Rough figures, taken from calculations and perturbed at random.

Applied to the Si–Si complex (Si_{La}–Si_{La}) in A-type lanthanum oxide (remark: the host may rearrange around Si_La–Si_La(-2)), approximate HSE gives the (0/-2) transition level above the valence band as about 4.19 eV.
With the approximate PBE0 functional, the (+4/+3) transition level above the valence band for the N–Ga complex (N_{O}–Ga_{In}) in cubic indium oxide (remark: the host may rearrange around Ga_In–N_O(+4)) works out to 1.30 eV.
For reference, the approximate PBE0 (-3/-4) transition level above the valence band for the Sr–C complex (Sr_{Hf}–C_{O}) in o-hafnium oxide (No. 29) is about 4.95 eV.
Within approximate r²SCAN, the (+3/+1) transition level above the valence band for the H–vacancy complex (H_{i}–V_{O}) in hexagonal lanthanum oxide (remark: the atom fills the vacancy) comes to 1.56 eV.
